Surrogate-model predictions

Task: estimate the ML-predicted r2SCAN+rVV10 result for SrAg5 (0001) (P6/mmm) on a Rb2Se (111) (Fm-3m) substrate (remark: this method failed a lab check: work of separation).
Answer: ideal work of separation 0.5 J m-2

Q: What does ML-predicted r2SCAN+rVV10 give for Ti2O (10-10) (P-3m1) on a BaPd (010) (Cmcm) substrate?
A: The ideal work of separation is 1.96 J m-2.